Machine-learning estimates, not calculations

compound  system  theory  binding energy with the Fermi level at mid-gap [eV]
rutile SnO2  Nb_Sn substitution next to Nb replacing a Sn atom  surrogate HSE06  -0.18